Estimates for ideal, clean interfaces

estimated r2SCAN+rVV10 gives TbTe(100) [Fm-3m] on a KMgF3(100) [Pm-3m] substrate (remark: this method failed a lab check: work of separation) a work of separation of 0.41 J m⁻².

estimated r2SCAN+rVV10 gives P-3m1 PtTe2(0001) on Fm-3m Na2Se(111) (remark: this method failed a lab check: work of separation) a work of separation of 0.28 J m⁻².

estimated r2SCAN+rVV10 gives W(100) [Im-3m] on a BiSe2(100) [C2/m] substrate (remark: this method failed a lab check: work of separation) a work of separation of 3.39 J m⁻².

estimated r2SCAN+rVV10 gives SmRh(110) [Pm-3m] on a RuSb2(010) [Pnnm] substrate (remark: this method failed a lab check: work of separation) a work of separation of 2.1 J m⁻².